According to ML-r2SCAN, monoclinic BBO (C2/c) has a static dielectric constant κ of 7.6. At the ML-r2SCAN level, rhombohedral ordered Ba2I0.6Cl0.4N (R-3m) shows a static dielectric constant κ of 30.2. At the ML-r2SCAN and r2SCAN+rVV10 level, orthorhombic KV2O5 (Pmmn) shows a static dielectric constant κ of 10.1. At the ML-r2SCAN level, Cs2SiF6 (Fm-3m) shows a static dielectric constant κ of 4.90.